None of the values below was calculated or measured; each is a machine-learned estimate of what the named method would yield. Some random noise has been added.

Note that the estimated r2SCAN relaxed work of separation (cost per unit area of detaching the film, with the impurity on the more favourable face) for W(110) on Ti-terminated Ti5Si3(0001) with boron at an areal density of 6.3 nm^-2 trapped beneath the film (remark: not checked against measurements) is 4.6 J m⁻².
For the relaxed separation work (lower of the values for leaving the impurity on the film or on the substrate) for the Sb(0001)/C-terminated W2C(110) boundary decorated with oxygen at 1/2 monolayer coverage (remark: this method has passed no lab check, and failed one on pairs that react), the estimated r2SCAN+rVV10 value is 1.0 J m⁻².
We consider the CuPd(110)/tetragonal zirconia-structured HfO2(101) boundary decorated with 2/3 ML of chlorine (remark: this method failed a lab check: a work of adhesion's change between two substrates), for which the estimated r2SCAN+rVV10 work of separation (relaxed separated slabs minus the joined interface, per unit area, with the impurity on its preferred side) is 0.48 J m⁻².
Here the relaxed film-substrate work of separation for LaAlO3(10-14) coated with RuAl(110), with 6.2 oxygen atoms per square nanometre at the boundary (remark: this method failed a lab check: a work of adhesion's change between two substrates) is given by estimated r2SCAN+rVV10 as 2.2 J m⁻².
Applied to the Ir(111)/tetragonal zirconia-structured HfO2(101) interface after the addition of zirconium impurities at 6.7e14 cm⁻² (remark: not checked against measurements), estimated r2SCAN gives the interfacial work of separation as 1.3 J m⁻².
The predicted relaxed film-substrate work of separation for the Au(111)/KCl(001) boundary decorated with a sheet density of 6.0e14 oxygen atoms per cm² (remark: this method failed a lab check: a work of adhesion's change between two substrates), using estimated r2SCAN+rVV10, is 0.2 J m⁻².
Property: work of separation (relaxed separated slabs minus the joined interface, per unit area, with the impurity on its preferred side); system: the interface between Mo(110) and Sr-terminated SrHfO3(010) containing oxygen at an areal density of 9.0 nm^-2 (remark: not checked against measurements); estimated r2SCAN value: about 0.5 J m⁻².
